interface of CdS0.3125Se0.4375Te0.25 with In0.25Al0.75As0.6875Sb0.3125 (substrate: GaAs0.625Sb0.375(001))
functional: ML-HSE06 with spin–orbit coupling
remark: this method failed a lab check
CBM of the second layer relative to the first layer: 1.01 eV

amorphous As33S67
functional: ML-r2SCAN+D3
remark: a learned potential made the glass
formation energy per atom: -0.03 eV atom⁻¹

SnLi2CaSe4 (No. 2)
functional: ML-DFT (r2SCAN)
E_form: -1.25 eV atom⁻¹

amorphous Zn0.48Ge0.25Ga0.16Mg0.11O1.33
functional: ML-r2SCAN+rVV10
remark: a learned potential made the glass
E-modulus: 90 GPa

AgRb2As (No. 63), temperature: 300
functional: ML-DFT (r2SCAN)
κ_L (avg., isotopically pure, 300 K, r2SCAN-BTE): 0.88 W m⁻¹ K⁻¹

YIn3S6 (No. 11)
functional: ML-r2SCAN+rVV10
remark: without LO-TO splitting
highest phonon wavenumber at q = 0 (without LO–TO splitting): 349 cm^-1

a-Hf0.8Zr0.2O2/InGaP2 interface
functional: ML-r2SCAN with hybrid band edges
remark: a learned potential made the glass; this method failed a lab check
conduction band offset (insulator relative to the semiconductor): 1.90 eV

C12H8BrClN2O4 (P-1), (1-10) surface
functional: ML-r2SCAN+rVV10
surface energy σ: 0.13 J/m2